Estimates from a network trained on simulations for real and hypothetical materials.

At the ML-r²SCAN level, amorphous Al<sub>0.52</sub>Si<sub>0.29</sub>La<sub>0.19</sub>O<sub>1.001</sub>N<sub>0.429</sub> (remark: a learned potential made the glass) shows a formation energy of -2.6 eV/atom.
According to ML-HSE06 with spin–orbit coupling, a Si<sub>1−x</sub>Ge<sub>x</sub> (x = 0.4375)/GaAs<sub>1−x</sub>Sb<sub>x</sub> (x = 0.25) heterostructure, coherently strained to (001)-oriented Si (remark: this method failed a lab check) has a hole barrier from the first layer into the second of -0.4 eV.